Values estimated by a neural network for known or invented materials (not calculations)

- amorphous Sr47Hf39Ni14 oxynitride with 13% N: ML-r²SCAN+rVV10 (remark: a learned potential made the glass) modulus of elasticity in tension 81 GPa
- GaBr2·6H2O [No. 12]: ML-r²SCAN+rVV10 m_e* 0.47 m₀
- Sm3ScTe6 [No. 12]: ML-r²SCAN+rVV10 isotope-pure κ_ph at T = 300 K, averaged over directions (BTE, r2SCAN) 2.26 W/mK
- amorphous Zn44Sb40C16 oxide: ML-r²SCAN (remark: a learned potential made the glass) static k value 13.6